Machine-learning estimates, not calculations

With ML-predicted HSE06, we obtain for interstitial vanadium diffusion in BAs (boron arsenide) (F-43m) (zinc-blende, 2+ charge state) a migration barrier of 2.73 eV.
With estimated HSE06, we obtain for interstitial vanadium diffusion in GaAs (gallium arsenide) (1+ charge state) a migration barrier of 0.99 eV.
With ML-estimated HSE06, we obtain for the Br-C pair (Br_S–Cᵢ) in molybdenite (molybdenum disulfide) (P6₃/mmc) a pair binding energy (isolated defects minus complex) for Br_S[1+] + Cᵢ[1−] ⇌ (Br_S–Cᵢ)[0] of 0.65 eV.
Calculations on the Li-Cr pair (Li_Ge–Crᵢ) in α-quartz germanium dioxide (P3₁21) with ML-estimated HSE06 (remark: shallow levels aren't counted) yield a (1−/2−) double acceptor level below the conduction band of 1.4 eV.
Calculations on the B-C pair (B_Al–C_Al) in AlAs (aluminum arsenide) with ML-HSE06 (remark: shallow levels aren't counted) yield a (1+/0) donor level above the valence band of 1.53 eV.
With estimated HSE06, we obtain for the Ge-Si pair (Ge_Ga–Si_O) in beta-gallium oxide (C2/m) (remark: shallow levels aren't counted) a (5+/3+) transition level above the valence band of 1.9 eV.
With estimated HSE06, we obtain for O migration by the interstitial mechanism in C (Fd-3m) (diamond-cubic, charge 0) a migration barrier of 4.23 eV.
Calculations on Ti on Si's site next to Y on Si's site in beta-Si3N4 (P63/m) with surrogate HSE06 yield a pair binding energy (isolated defects minus complex) for Fermi level at the conduction band minimum of -0.87 eV.
Calculations on interstitial He diffusion in Pt (platinum) with estimated r2SCAN yield a migration barrier of 0.46 eV.
With ML-HSE06, we obtain for Ag on Y's site next to S on O's site in cubic Y2O3 (Ia-3) (remark: shallow levels aren't counted) a (4+/2+) transition level below the conduction band of 4.91 eV.
Calculations on Sc on Si's site next to interstitial Cu in α-quartz SiO2 (P3221) with ML-predicted HSE06 yield a pair binding energy (isolated defects minus complex) for Sc_Si[1−] + Cuᵢ[1−] ⇌ (Sc_Si–Cuᵢ)[2−] of -0.11 eV.
Calculations on La migration by the vacancy mechanism in Si (Fd-3m) (diamond-cubic, on Si's site, paired with a vacancy of Si, charge +1) with ML-HSE06 yield a migration barrier of 2.8 eV.